| formula | space group | method | ħω_p (intraband, unscreened) [eV] |
|---|---|---|---|
| HfTiAg4 | C2/m | ML-DFT (r2SCAN) | 2.86 |
| Pt2GaSi | Pmmn | ML-DFT (r2SCAN) | 6.91 |
| Sr4La2Mg5AlZn2 | R-3m | ML-DFT (r2SCAN) | 2.49 |
| Mg3ZrRu2 | Amm2 | ML-DFT (r2SCAN) | 2.95 |
| BaMn2Ag | Cmcm | ML-DFT (r2SCAN) | 2.37 |
| Y6Al2WCN4 | P321 | ML-DFT (r2SCAN) | 2.28 |
| CaCuSn | F-43m | ML-DFT (r2SCAN) | 5.05 |
| Sr2AgZn7 | P4mm | ML-DFT (r2SCAN) | 5.71 |
| ScZrFe | I4mm | ML-DFT (r2SCAN) | 3.43 |
| MgCr4Rh5 | I4/mmm | ML-DFT (r2SCAN) | 3.82 |
| Y3ZnGa3Sn2 | P-62m | ML-DFT (r2SCAN) | 3.14 |
| Mg4Au9Al13 | P21/m | ML-DFT (r2SCAN) | 4.82 |